ML-r2SCAN+rVV10 with HSE06 band edges predicts that a Ga<sub>O</sub> center in palladium selenite (P2<sub>1</sub>/m) (remark: further charges may be stable) has a transition level ε(0/−) measured from the VBM of 1.70 eV.